Estimated by a model fitted to DFT

formula  theory  remark  work per unit area to separate the interface into two free surfaces [J/m^2]
tetragonal Ti5Te4(100)/cubic zinc sulfide (111)B interface  estimated r2SCAN+rVV10  this method failed a lab check: work of separation  0.32